Estimates from a network trained on simulations for known or invented materials.

[ML-DFT (r2SCAN)] RbRa4TlBi2O10 in P-1: effective mass of holes = 1.06 m_e
[ML-DFT (r2SCAN)] NaV₃O₈ (sodium trivanadate) in P2₁/m: effective mass of holes = 6.2 m_e
[ML-r2SCAN+rVV10] CsRb4Te2As2Cl7 in I4/m: effective mass of holes = 1.56 m_e
[ML-DFT (r2SCAN)] HgTeO₃ (mercuric tellurite) in Pnma: effective mass of holes = 2.39 m_e